Learned estimates of DFT results for known or invented materials (not first-principles results):

[ML-r²SCAN] hexagonal cobalt indium hydride Co3InH [P6_3/mmc]: optical dielectric constant (imaginary part, 633 nm) = 19
[ML-r²SCAN] hexagonal neodymium nickel boride NdNi4B [P6/mmm]: optical dielectric constant (imaginary part, 633 nm) = 26
[ML-r²SCAN] monoclinic Hf2Ru15Ga2 intermetallic [C2]: optical dielectric constant (imaginary part, 633 nm) = 39
[ML-r²SCAN] orthorhombic ScHfGa4 intermetallic [Immm]: optical dielectric constant (imaginary part, 633 nm) = 22
[ML-r²SCAN] rhombohedral Sc4Ru2PdCu intermetallic [R-3m]: optical dielectric constant (imaginary part, 633 nm) = 13
[ML-r²SCAN] orthorhombic barium gallium germanide Ba4GaGe3 [Pmm2]: optical dielectric constant (imaginary part, 633 nm) = 12
[ML-r2SCAN+rVV10] K4Ag3Cl10 [I4/mmm]: optical dielectric constant (imaginary part, 633 nm) = 0
[ML-r²SCAN] orthorhombic SrRhSn3 intermetallic [Pmn2_1]: optical dielectric constant (imaginary part, 633 nm) = 19
[ML-r²SCAN] rock salt YbO: optical dielectric constant (imaginary part, 633 nm) = 6
[ML-r²SCAN] orthorhombic SrAgCu2 intermetallic [Cmcm]: optical dielectric constant (imaginary part, 633 nm) = 9
[ML-r²SCAN] tetragonal SrSc2Ag3 intermetallic [P4/mmm]: optical dielectric constant (imaginary part, 633 nm) = 8
[ML-r²SCAN] monoclinic Mg2Sc7TiZnCoRh [Cm]: optical dielectric constant (imaginary part, 633 nm) = 17
[ML-r²SCAN] hexagonal strontium copper silicide Sr3Cu4Si4 [P-6]: optical dielectric constant (imaginary part, 633 nm) = 12
[ML-r²SCAN] La3RhGa3Si2 [P-62m]: optical dielectric constant (imaginary part, 633 nm) = 26
[ML-r²SCAN] monoclinic Hf3CuIn3 intermetallic [C2/m]: optical dielectric constant (imaginary part, 633 nm) = 19
[ML-r²SCAN] cubic ZnIn2Co4Pd24Pt8 [F-43m]: optical dielectric constant (imaginary part, 633 nm) = 21